compound & space group & functional & remark & result \\
\hline
amorphous Si75Hf25 oxynitride with 73% N & - & ML-DFT-r2SCAN & a learned potential made the glass & static dielectric constant 11.0 \\
TaBiSe4 & P2/m & ML-r²SCAN+rVV10 & - & bulk modulus 32.9 GPa \\
Ba3GaFe3B5 & P4/nmm, #129 & ML-r²SCAN+rVV10 & - & shear modulus 32.0 GPa \\
Fr8Am2Ti2Se3O11 & C2 & ML-DFT-r2SCAN & - & formation energy -2.19 eV/atom \\